Task: estimate the ML-r²SCAN result for amorphous Co57Hf24Ta19 (remark: a learned potential made the glass; the modulus is about 15% above a fully relaxed glass's).
Answer: modulus of elasticity in tension 136 GPa

Q: What does ML-r2SCAN+rVV10 give for amorphous Hf91Zr9 oxynitride with 41% N (remark: a learned potential made the glass)?
A: The modulus of elasticity in tension is 164 GPa.

Q: What does ML-r²SCAN give for amorphous Ni33Pt32P35 (remark: a learned potential made the glass; the modulus is about 15% above a fully relaxed glass's)?
A: The modulus of elasticity in tension is 102 GPa.

Task: estimate the ML-r2SCAN+rVV10 result for amorphous Hf73La19Fe8 oxide (remark: a learned potential made the glass).
Answer: modulus of elasticity in tension 125 GPa